Estimated by a model fitted to DFT

| formula | space group | case | theory | binding energy Eb for La_Si[0] + vanadium_Si[+] → (La_Si-vanadium_Si)[+] (energy released on pairing) [eV] |
|---|---|---|---|---|
| 4H-SiC | P6₃mc | complex of La on the Si site and vanadium on the Si site | estimated HSE06 | 0.67 |